Estimates for ideal, clean interfaces

yttrium monosilicide (010) (Cmcm) with a CoGa3(111) (P42/mnm) overlayer was studied in surrogate r2SCAN+rVV10, where its W_sep equals 2.23 J/m².